Machine-learning estimates, not calculations

At the ML-predicted HSE06 level, As on the O sublattice paired with the As_O substitutional defect at nearest-neighbour distance in wurtzite ZnO shows a binding energy with pair and constituents neutral of 1.57 eV.
According to ML-HSE06, the S-on-O substitution with the Be-on-Al substitution as its nearest neighbour in theta-Al2O3 (space group C2/m) (remark: shallow levels aren't counted) has a thermodynamic +1/0 level above the valence band of 1.98 eV.